## CoS (P42/m), at 300 K
ML-r2SCAN results
median free path (heat carriers): 63 nm

## ZnP2O4 (No. 14), P-on-Zn antisite
ML-HSE06 results
remark: further charges may be stable
transition level below conduction band (+1/0): 2.14 eV

## C19H16ScOS (No. 156)
ML-r2SCAN + SOC results
conduction spin splitting: 0.0 meV

## Fe10Al7TaSi2 (No. 123)
ML-r2SCAN results
density: 6.91 g/cm³